trigonal Mg₆PtRu₂O₁₂Cl₂ (space group #164), (0001) facet, from the bulk band edges by ML-hybrid DFT (HSE06) => ionization potential 8.08 eV
Cs2ZnO2 (space group I4/mmm), (112) surface, from the bulk band edges by ML-DFT (r2SCAN) => ionization potential 3.07 eV